Machine-learning estimates, not calculations

{"compound": "marcasite-type NiSb2(101) on hexagonal Co(0001)", "method": "ML-r2SCAN+rVV10", "work of separation [J/m²]": 2.23}
{"compound": "B-terminated Mo2B(001) (CuAl2 type)–Cr(110) interface", "method": "ML-r2SCAN+rVV10", "remark": "this method has passed no lab check, and failed one on pairs that react", "work of separation [J/m²]": 4.91}
{"compound": "fcc Cu(110) on AlB2-type YSi2(10-10)", "method": "ML-r2SCAN+rVV10", "work of separation [J/m²]": 2.83}
{"compound": "P63/mmc Ru(10-10) on I4/mcm TlInTe2(110)", "method": "ML-r2SCAN+rVV10", "remark": "this method failed a lab check: work of separation", "work of separation [J/m²]": 2.52}
{"compound": "hexagonal V2AlC(0001) on orthorhombic LaRh(111)", "method": "ML-r2SCAN+rVV10", "work of separation [J/m²]": 3.24}
{"compound": "D0a TaNi3(010) on cubic LaMg(110)", "method": "ML-r2SCAN+rVV10", "work of separation [J/m²]": 3.6}
{"compound": "bcc Li(100) on bcc Na(100)", "method": "ML-r2SCAN+rVV10", "work of separation [J/m²]": 0.55}
{"compound": "hexagonal CdS(10-10) on orthorhombic CaBr2(010)", "method": "ML-r2SCAN+rVV10", "work of separation [J/m²]": 0.62}